A fitted model's guesses for real and hypothetical materials:

At the ML-r2SCAN meta-GGA level, Ce1 Sn1 (space group Pnma, No. 62) shows an interband contribution to ε2 at 1.25 eV of 18.
At the ML-r2SCAN meta-GGA level, Ga2 N1 V3 (space group P4_132, No. 213) (remark: probably metallic, and in good metals electrons carry most of the heat) shows a minimum lattice thermal conductivity of 1.7 W/(m·K).
According to ML-r2SCAN meta-GGA, F1 In1 Mg2 O3 (space group P4/nmm, No. 129) has an electron effective mass in the ab plane of 0.3 m0.
According to ML-r2SCAN meta-GGA, As1 Hf5 S8 (space group C2/m, No. 12) has a spectral width of the hyperbolic regime of 0.31 eV.